Machine-learning estimates, not calculations

bixbyite In2O3, interstitially diffusing B with charge +1
functional: estimated r2SCAN
activation energy for migration: 1.63 eV

Hf0.5Zr0.5O2 in hafnia's polar orthorhombic form, with Hf and Zr in alternate (001) planes, complex of a sodium atom occupying a hafnium site and tungsten at a hafnium site
functional: ML-estimated HSE06
equilibrium binding energy at the conduction band's bottom: -1.34 eV

wurtzite ZnO, Ag on the Zn sublattice and one Be atom in place of a host Zn atom on neighbouring sites
functional: ML-HSE06
complex binding energy for total charge 0: 0.32 eV

InGaZnO4 (space group P2/m), one Na atom in place of a host Zn atom directly beside Na occupying one Ga site, an ordered alloy
functional: ML-estimated HSE06
binding energy (positive if they attract) (Na_Ga(-2) + Na_Zn(-1) → Na_Ga–Na_Zn(-3)): -0.68 eV

hafnon (HfSiO4), complex of carbon on the hafnium site and copper on the silicon site
functional: ML-HSE06
binding energy of the pair in charge state 0: 1.66 eV

c-Si, nearest-neighbor pair of tellurium substituting for silicon and hydrogen replacing a silicon atom
functional: ML-HSE06
charge-conserving binding energy for H_Si(-1) + Te_Si(0) → H_Si–Te_Si(-1): 1.63 eV

α-quartz SiO2 (space group P3221), single Ge atom replacing Si as a nearest neighbour of Re occupying one Si site
functional: ML-predicted HSE06
remark: shallow levels aren't counted
thermodynamic +2/+1 level above the valence band: 1.69 eV

zinc-blende GaAs, complex of Fe in place of one Ga atom and a Sr atom occupying a Ga site
functional: ML-estimated HSE06
remark: shallow levels aren't counted
0/-1 thermodynamic level below the CBM: 1.05 eV

cuprite Cu2O, vanadium hopping between interstitial positions, net charge +5
functional: surrogate r²SCAN
migration barrier: 0.94 eV

Y2O3 (space group Ia-3), lutetium migration by the interstitial mechanism, bixbyite, charge +1
functional: estimated HSE06
migration barrier: 1.88 eV

corundum (Al2O3), antimony substituting for aluminum next to a vacant aluminum site
functional: ML-HSE06
remark: shallow levels aren't counted
thermodynamic charge transition level (0/-1) from the valence band: 1.26 eV

beta-Si3N4, nearest-neighbor pair of a C_i interstitial and substitutional germanium on the silicon sublattice
functional: surrogate HSE06
energy released by the reaction Ge_Si(0) + C_i(+2) → Ge_Si–C_i(+2): 0.2 eV